Learned estimates of DFT results for materials that may not exist:

At the ML-r2SCAN level, the (130) surface of SrRuO₃ (SRO) in No. 63 shows a meta-GGA (r2SCAN) adsorption energy for *O of 0.86 eV.
According to ML-r2SCAN, Pt₇Cu in contact with In₂AsP(001) has an interface energy per unit area of -0.25 J/m^2.